CaTiO3 in No. 161 was studied in ML-HSE06, on the structure from r2SCAN, where its optical permittivity ε_opt equals 4.79. Within ML-r2SCAN+rVV10, Ba3Ti3Cu5Sb8 in I212121 is found to have a plasma frequency of 1.76 eV. Within ML-r²SCAN, Ca2Zn3S5(013) in No. 71 is found to have a γ_surf of 0.46 J/m². Lu3O2F5 in No. 62 was studied in ML-r2SCAN and HSE06, where its optical permittivity ε_opt equals 2.85. Within ML-r2SCAN with HSE06's shift, amorphous Hf60Cu40 oxynitride with 12% N (remark: a learned potential made the glass; this method failed a lab check) is found to have an estimated Tauc bandgap Eg of 3.68 eV. C10H6AgVO2 in No. 15 was studied in ML-r2SCAN+rVV10, where its rigidity modulus equals 7.2 GPa. Sr0.5Pb0.5TiO3/CaTiO3 on SrTiO3(001) was studied in an ML model of a dielectric-dependent hybrid with spin–orbit coupling (remark: this method failed a lab check), where its VBO (first layer − the second layer) equals 1.16 eV. melt-quenched amorphous W79Ni21 (at.%) was studied in ML-r²SCAN (remark: a learned potential made the glass), where its E_form equals 0.33 eV per atom. Within ML-r2SCAN+rVV10 with HSE06 band edges, R-3 La4Ti3O12(10-14) on Fm-3m ScN(100) is found to have a VBO (film − the substrate) of -2.60 eV. Bi3SnPO9 in No. 4 was studied in ML-r²SCAN, where its effective mass (holes) equals 3.5 m0. Within ML-r2SCAN with HSE06 band edges, a magnesium-on-barium substitution in BaSb2O6 in No. 162 (remark: further charges may be stable) is found to have a charge-state transition level (0/-) referenced to the VBM of 4.87 eV. The (110) surface of FeInTe2 in I-42d (from the bulk band edges) was studied in ML-HSE06, where its valence band maximum below the vacuum level equals 5.24 eV. Al4Cd5Ga6S20 in No. 24 was studied in ML-r²SCAN, where its lattice contribution to the thermal conductivity at room temperature (directional average, single isotope per element, r2SCAN + BTE) equals 4.4 W/mK. Within ML-r²SCAN, Li and As on each other's sites in Li2BeZnAs2 in I-42d (charge: 0) is found to have an energy required to interchange two atoms on nearby lattice sites of 3.18 eV. Within ML-HSEsol, K4Nb3Ni5Sb5P2 in No. 9 is found to have an optical permittivity ε_opt of 13.0. CsBiO3 in No. 56 was studied in ML-r²SCAN, where its effective mass (holes) equals 8.1 m0.